ML estimates for materials that may not exist

Within ML-r2SCAN, RhNbO4 in P21212 (remark: without LO-TO splitting) is found to have a maximum zone-center phonon frequency (no LO-TO splitting) of 808 1/cm.
Within ML-r²SCAN+rVV10, CsNaSe in P4/nmm, #129 (remark: without LO-TO splitting) is found to have a maximum zone-center phonon frequency (no LO-TO splitting) of 190 1/cm.
Within ML-PBEsol+U, MnV2Ni11O17 in Pmm2, #25 (remark: without LO-TO splitting) is found to have a maximum zone-center phonon frequency (no LO-TO splitting) of 690 1/cm.
Sr3V(BO3)3 in R-3, #148 was studied in ML-r²SCAN+U (remark: without LO-TO splitting), where its maximum zone-center phonon frequency (no LO-TO splitting) equals 1294 1/cm.
Within ML-r2SCAN, LaYAl2O6 in Pmn2_1, #31 (remark: without LO-TO splitting) is found to have a maximum zone-center phonon frequency (no LO-TO splitting) of 754 1/cm.
Within ML-HSE06, Lu2Mo3O12 in Pbcn, #60 (remark: without LO-TO splitting) is found to have a maximum zone-center phonon frequency (no LO-TO splitting) of 1022 1/cm.
Within ML-r²SCAN+rVV10, Rb3Sb in Fm-3m, #225 (remark: without LO-TO splitting) is found to have a maximum zone-center phonon frequency (no LO-TO splitting) of 105 1/cm.
C10H18O6 in P2, #3 was studied in ML-r2SCAN (remark: without LO-TO splitting), where its maximum zone-center phonon frequency (no LO-TO splitting) equals 3230 1/cm.
(VO)2(P2O4)(OH)2·2H2O in P-1, #2 was studied in ML-r²SCAN+U+rVV10 (remark: without LO-TO splitting), where its maximum zone-center phonon frequency (no LO-TO splitting) equals 3527 1/cm.
Within ML-r²SCAN+rVV10, PdTi6S12 in C2/m, #12 (remark: without LO-TO splitting) is found to have a maximum zone-center phonon frequency (no LO-TO splitting) of 401 1/cm.
La5Y10Al3Si6 in P-3m1, #164 was studied in ML-r2SCAN (remark: without LO-TO splitting), where its maximum zone-center phonon frequency (no LO-TO splitting) equals 287 1/cm.
Within ML-r2SCAN, Li3GdV2O8 in P2_1/m, #11 (remark: without LO-TO splitting) is found to have a maximum zone-center phonon frequency (no LO-TO splitting) of 932 1/cm.
AcLiSi5O2N7 in P1 was studied in ML-r2SCAN (remark: without LO-TO splitting), where its maximum zone-center phonon frequency (no LO-TO splitting) equals 1099 1/cm.
Within ML-r2SCAN, BaLa in Cmcm, #63 (remark: without LO-TO splitting) is found to have a maximum zone-center phonon frequency (no LO-TO splitting) of 110 1/cm.
Li4NpMnF12 in R3, #146 was studied in ML-r²SCAN+U (remark: without LO-TO splitting), where its maximum zone-center phonon frequency (no LO-TO splitting) equals 594 1/cm.
Cs3KAl3GaS12 in P-1, #2 was studied in ML-r²SCAN+rVV10 (remark: without LO-TO splitting), where its maximum zone-center phonon frequency (no LO-TO splitting) equals 555 1/cm.
MgCd3Te4 in P-4m2, #115 was studied in ML-r²SCAN+rVV10 (remark: without LO-TO splitting), where its maximum zone-center phonon frequency (no LO-TO splitting) equals 260 1/cm.
Within ML-r²SCAN+rVV10, InGaTeSe in R3m, #160 (remark: without LO-TO splitting) is found to have a maximum zone-center phonon frequency (no LO-TO splitting) of 249 1/cm.
Ca4AlNiP3N2 in P-1, #2 was studied in ML-r2SCAN (remark: without LO-TO splitting), where its maximum zone-center phonon frequency (no LO-TO splitting) equals 787 1/cm.
Within ML-r²SCAN+rVV10, LuBiSe3 in R3m (remark: without LO-TO splitting) is found to have a maximum zone-center phonon frequency (no LO-TO splitting) of 195 1/cm.
Bi2Cu(SO4)2(WO3)2 in P-1, #2 was studied in ML-r2SCAN (remark: without LO-TO splitting), where its maximum zone-center phonon frequency (no LO-TO splitting) equals 1161 1/cm.
Within ML-r²SCAN+U, BiAcTeO6 in P-31c, #163 (remark: without LO-TO splitting) is found to have a maximum zone-center phonon frequency (no LO-TO splitting) of 682 1/cm.
Na2MgSiSe4 in I-4, #82 was studied in ML-r²SCANh (remark: without LO-TO splitting), where its maximum zone-center phonon frequency (no LO-TO splitting) equals 417 1/cm.
CaTb4PbSe4S4 in P2_1, #4 was studied in ML-r²SCAN+rVV10 (remark: without LO-TO splitting), where its maximum zone-center phonon frequency (no LO-TO splitting) equals 290 1/cm.